Estimated by a model fitted to DFT

zinc-blende GaAs [F-43m], B occupying one Ga site directly beside the C_Ga substitutional defect by ML-predicted HSE06 -> defect-pair binding energy for B_Ga(0) + C_Ga(-1) → B_Ga–C_Ga(-1) 0.03 eV
ferroelectric orthorhombic HfO2, empty O lattice site and substitutional W on the Hf site side by side by ML-HSE06 -> binding energy (positive if they attract) (W_Hf(-2) + v_O(0) → W_Hf–v_O(-2)) 1.58 eV
tetragonal SrTiO3, Mg_Ti-Si_O pair by surrogate HSE06 -> neutral binding energy 3.85 eV
4H-SiC, 1NN complex of Se at a site normally held by C with substitutional Mg on the Si site by ML-HSE06 -> stabilization energy of the pair in Mg_Si(0) + Se_C(+2) → Mg_Si–Se_C(+2) 1.23 eV
wurtzite GaN, Sn on Ga's site next to interstitial Li by ML-estimated HSE06 -> binding energy (positive if they attract) (Sn_Ga(+1) + Li_i(+1) → Sn_Ga–Li_i(+2)) -0.45 eV
2H-MoS2 [P63/mmc], nearest-neighbor pair of a C_i interstitial and a Nb_Mo substitution by surrogate HSE06 -> reaction energy gain for Nb_Mo(-1) + C_i(+1) → Nb_Mo–C_i(0) 0.75 eV
β-Si3N4, complex of the C-on-Si substitution and substitutional Ga on the Si site at nearest-neighbour separation by ML-predicted HSE06 -> binding energy when E_F lies at the conduction band's bottom -1.39 eV
α-Al2O3, Na on Al's site next to interstitial K by surrogate HSE06 -> charge-conserving binding energy for Na_Al(+1) + K_i(+1) → Na_Al–K_i(+2) 0.4 eV
crystalline InGaZnO4, with Ga and Zn ordered in rows, complex of substitutional N on the O sublattice and an extra, interstitial Mn atom by ML-predicted HSE06 -> binding energy (positive if they attract) (Fermi level at the conduction band's bottom) 0.67 eV
wurtzite AlN, substitutional Hf on the Al sublattice next to W at an Al site by estimated HSE06 -> binding energy (positive if they attract) (Hf_Al(+1) + W_Al(+1) → Hf_Al–W_Al(+2)) -0.25 eV
HfZrO4 [Pc], interstitial K atom adjacent to Sc substituting for Hf, an ordered alloy by surrogate HSE06 -> binding energy (positive if they attract) (between neutral defects) 5.12 eV
c-Si, complex of interstitial oxygen and interstitial oxygen by estimated HSE06 -> binding energy when E_F lies at mid-gap 0.64 eV
alpha-Ge, Al substituting for Ge paired with an extra, interstitial Cl atom by surrogate HSE06 -> binding energy of the pair in charge state 0 0.9 eV
cubic diamond (C), single Ge atom replacing C and Cl substituting for C side by side by ML-predicted HSE06 -> E_B (neutral) 0.55 eV
rock-salt MgO, single Na interstitial next to Ca substituting for Mg by ML-HSE06 -> binding energy (positive if they attract) (Ca_Mg(0) + Na_i(+1) → Ca_Mg–Na_i(+1)) -0.01 eV
zinc-blende GaP, Al replacing a Ga atom next to Nb replacing a Ga atom by ML-HSE06 -> binding energy in the neutral charge state 0.05 eV
monoclinic ZrO2 [P21/c], substitutional Sb on the Zr sublattice beside an As_O substitution by estimated HSE06 -> pair binding energy (As_O(+2) + Sb_Zr(+1) → As_O–Sb_Zr(+3)) 0.19 eV
bixbyite In2O3 [Ia-3], As in place of one In atom next to a Li interstitial by ML-estimated HSE06 -> binding energy (positive if they attract) (As_In(0) + Li_i(+1) → As_In–Li_i(+1)) 0.39 eV
β-Ga2O3, Cd-on-Ga substitution with the F_O substitutional defect as its nearest neighbour by ML-HSE06 -> binding energy (positive if they attract) (between neutral defects) 4.08 eV
α-quartz GeO2 [P3121], complex of Zr substituting for Ge and interstitial H by surrogate HSE06 -> binding energy with pair and constituents neutral 0.23 eV
wurtzite ZnO, lanthanum substituting for zinc next to sulfur at an oxygen site by ML-predicted HSE06 -> binding energy (Fermi level at the conduction band's bottom) -0.16 eV
rutile SnO2, complex of substitutional titanium on the tin sublattice and an extra, interstitial copper atom by ML-predicted HSE06 -> binding energy (positive if they attract) (Ti_Sn(0) + Cu_i(+2) → Ti_Sn–Cu_i(+2)) 0.45 eV
Cu2O [Pn-3m], Fe in place of one Cu atom paired with an extra, interstitial N atom by ML-HSE06 -> binding energy with the Fermi level at the conduction band's bottom 0.59 eV
zinc-blende ZnS, 1NN complex of Al on the Zn sublattice with a single O atom replacing S by ML-estimated HSE06 -> binding energy at E_F = the conduction band's bottom 0.2 eV
rhombohedral perovskite LaAlO3, nearest-neighbor pair of a La vacancy and Na on the Al site by ML-HSE06 -> fixed-charge binding energy (q = -1) 1.86 eV
fluorite CaF2, Mo on Ca's site next to Sc on Ca's site by ML-estimated HSE06 -> binding energy of the pair in charge state 0 0.79 eV
hafnon, HfSiO4, Mg_Hf substitutional defect and Ga substituting for Si side by side by estimated HSE06 -> complex binding energy for total charge +1 0.73 eV
α-quartz SiO2, 1NN complex of Mg on the Si sublattice with substitutional Li on the Si site by ML-predicted HSE06 -> energy gain upon Li_Si(+1) + Mg_Si(0) → Li_Si–Mg_Si(+1) 3.84 eV
fluorite CeO2, O vacancy beside Re substituting for Ce by ML-estimated HSE06 -> complex binding energy for total charge +5 -0.35 eV
In0.5Ga0.5As, with In and Ga in alternate (001) planes (the real alloy is mostly random), first-neighbour pair formed by a single In vacancy and one Nb atom in place of a host In atom by ML-predicted HSE06 -> complex binding energy, Nb_In(0) + v_In(-1) → Nb_In–v_In(-1) 0.89 eV
zinc-blende SiGe, complex of an extra, interstitial cobalt atom and an extra, interstitial hydrogen atom, an ordered alloy by surrogate HSE06 -> binding energy (positive if they attract) (Co_i(+1) + H_i(-1) → Co_i–H_i(0)) 0.85 eV